Surrogate-model predictions

Q: What does ML-estimated HSE give for the tantalum-arsenic pair (TaZr–AsZr) in monoclinic zirconium dioxide [P21/c, no. 14]?
A: The E_bind ((As_{Zr}-Ta_{Zr}) (q = +2) formed from As_{Zr} (q = +1) + Ta_{Zr} (q = +1), positive = bound) is 0.06 eV.

Q: What does ML-estimated HSE give for the oxygen-phosphorus pair (O_{i}–P_{Mg}) in magnesia?
A: The E_bind (neutral pair from neutral constituents, positive = bound) is 2.91 eV.

Q: What does surrogate HSE give for the nitrogen-carbon pair (NO–CO) in β-gallium(III) oxide?
A: The E_bind (neutral pair from neutral constituents, positive = bound) is 1.56 eV.

Q: What does ML-HSE give for the beryllium-arsenic pair (BeSi–AsSi) in silicon?
A: The E_bind ((As_{Si}-Be_{Si}) (q = -1) formed from As_{Si} (q = +1) + Be_{Si} (q = -2), positive = bound) is 1.12 eV.

Task: estimate the ML-estimated HSE result for In on Si's site next to interstitial H in 4H-SiC [P63mc].
Answer: E_bind ((In_{Si}-H_{i}) (q = 0) formed from In_{Si} (q = -1) + H_{i} (q = +1), positive = bound) 1.19 eV

Task: estimate the ML-predicted HSE result for F on O's site next to interstitial Li in wurtzite BeO [P63mc].
Answer: E_bind ((F_{O}-Li_{i}) (q = -2) formed from F_{O} (q = -1) + Li_{i} (q = -1), positive = bound) 2.6 eV

Task: estimate the ML-HSE result for the tin-tin pair (SnSi–SnSi) in alpha-quartz silicon dioxide [P3221, no. 154].
Answer: E_bind (neutral pair from neutral constituents, positive = bound) -0.15 eV

Q: What does estimated HSE give for C on N's site next to Sr on Si's site in Si2N2O [Cmc21]?
A: The E_bind ((C_{N}-Sr_{Si}) (q = +3) formed from C_{N} (q = +1) + Sr_{Si} (q = +2), positive = bound) is 1.82 eV.

Q: What does ML-predicted HSE give for the beryllium-antimony pair (Be_{i}–Sb_{Y}) in C-type yttria?
A: The E_bind ((Sb_{Y}-Be_{i}) (q = 0) formed from Sb_{Y} (q = 0) + Be_{i} (q = 0), positive = bound) is 1.42 eV.

Q: What does ML-predicted HSE give for C on O's site next to interstitial Li in wurtzite ZnO [P63mc]?
A: The E_bind ((C_{O}-Li_{i}) (q = +3) formed from C_{O} (q = +2) + Li_{i} (q = +1), positive = bound) is -0.56 eV.

Q: What does ML-predicted HSE give for the strontium-cadmium pair (SrIn–CdIn) in indium(III) phosphide?
A: The E_bind ((Cd_{In}-Sr_{In}) (q = -2) formed from Cd_{In} (q = -1) + Sr_{In} (q = -1), positive = bound) is -0.26 eV.

Task: estimate the estimated HSE result for the fluorine-arsenic pair (FO–AsHf) in o-hafnia [Pca21, no. 29].
Answer: E_bind (EF at the CBM, positive = bound) 1.67 eV

Q: What does estimated HSE give for the lithium-calcium pair (LiW–CaW) in 2H-tungsten diselenide?
A: The E_bind ((Ca_{W}-Li_{W}) (q = +1) formed from Ca_{W} (q = 0) + Li_{W} (q = +1), positive = bound) is 2.13 eV.

Task: estimate the ML-predicted HSE result for Zr on Al's site next to interstitial Li in α-Al2O3 [R-3c].
Answer: E_bind (neutral pair from neutral constituents, positive = bound) 1.97 eV

Task: estimate the surrogate HSE result for the zirconium-zirconium pair (ZrW–ZrW) in tungstenite (tungsten disulphide) [P63/mmc, no. 194].
Answer: E_bind ((Zr_{W}-Zr_{W}) (q = -2) formed from Zr_{W} (q = -1) + Zr_{W} (q = -1), positive = bound) 0.02 eV

Q: What does ML-HSE give for the zinc-silver pair (ZnMo–AgMo) in molybdenite (molybdenum disulphide) [P63/mmc, no. 194]?
A: The E_bind ((Ag_{Mo}-Zn_{Mo}) (q = -3) formed from Ag_{Mo} (q = -1) + Zn_{Mo} (q = -2), positive = bound) is 0.11 eV.